Output of a DFT surrogate for possibly hypothetical materials (not first-principles results).

compound, theory, remark, result
amorphous Si63Y29Ti8 oxynitride with 36% N, ML-r2SCAN, a learned potential made the glass, estimated band gap (tail states included) 2.43 eV
amorphous As58Sc42 oxide, ML-r2SCAN, a learned potential made the glass, estimated band gap (tail states included) 3.65 eV
amorphous Ti19.6Ta7.7Si4.8O67.9, ML-r2SCAN, a learned potential made the glass, estimated band gap (tail states included) 3.00 eV
amorphous La21.2Si11Sc5.7O62.2, ML-HSE06, a learned potential made the glass, estimated band gap (tail states included) 5.41 eV
amorphous Ti80Ge20 oxide, ML-HSE06, a learned potential made the glass, estimated band gap (tail states included) 3.94 eV
amorphous La/Al-doped SiO2 (16 cation % La and 8 cation % Al), ML-HSE06, a learned potential made the glass, estimated band gap (tail states included) 5.80 eV
amorphous As12Sb12Se53Ga23, ML-r2SCAN+D3, a learned potential made the glass, estimated Eg (without band tails) 1.72 eV
amorphous As31Ge21Te34Se14, ML-r2SCAN+D3, a learned potential made the glass, estimated Eg (without band tails) 1.14 eV
amorphous Ga39.1Ta2.5O45.6N12.9, ML-r2SCAN, a learned potential made the glass, estimated band gap (tail states included) 2.59 eV
"amorphous germanium-arsenic-selenium-sulfur (13 at.% Ge, 26 at.% As, 12 at.% Se and 49 at.% S)", ML-HSE06, a learned potential made the glass, estimated Eg (without band tails) 2.72 eV
amorphous Si21.6W11.1O48.4N18.8, ML-HSE06, a learned potential made the glass, estimated band gap (tail states included) 3.03 eV
"amorphous germanium-arsenic-selenium-sulfur (14 at.% Ge, 39 at.% As, 41 at.% Se and 6 at.% S)", ML-r2SCAN+D3, a learned potential made the glass, estimated Eg (without band tails) 1.62 eV
"amorphous aluminum-selenium-sulfur (15 at.% Al, 12 at.% Se and 73 at.% S)", ML-HSE06, a learned potential made the glass, estimated Eg (without band tails) 2.55 eV
amorphous Si78U16Ti6 oxide, ML-r2SCAN, a learned potential made the glass, estimated band gap (tail states included) 3.48 eV
amorphous Ge13Ga6Si7Te64Se10, ML-r2SCAN+D3, a learned potential made the glass, estimated Eg (without band tails) 1.04 eV
amorphous Si81Mg14La5 oxynitride with 15% N, ML-HSE06, a learned potential made the glass, estimated band gap (tail states included) 4.80 eV